Estimates, from a fitted model

# ML-estimated electrical resistivity ρ [μΩ cm]; ML-estimated hardness [GPa]; ML-estimated linear thermal expansion coefficient [ppm/°C]
Ti3Ge2: 90, 9.8, 10.9
Ba2Ga3Ir: 200, 3.13, 14.7
Ho0.04Yb0.96Rh2Pb: 20, 3.01, 13.1
Eu0.4Pr0.6As: 180, 3.77, 11.3
Co0.93Sb0.07: 26, 3.36, 12.7
PrCu4As12: 160, 5.5, 11.8
PrBiPt: 140, 3.29, 10.8
PdYb2InSi2: 90, 5.1, 12.9
LuIn2: 37, 1.77, 17.4
Sn0.02Ge0.98Ti: 100, 7.5, 11.2
Ni2Mo3C0.69N0.31: 67, 11.3, 8.1
MgCoPO: 90, 7.6, 10.9
Zr5Sb3P: 140, 6.3, 10.6
BaBi2Ti6: 160, 3.60, 12.7
EuOs3B2 (P6/mmm): 130, 13.1, 6.7
ScBiAu2: 35, 2.08, 15.4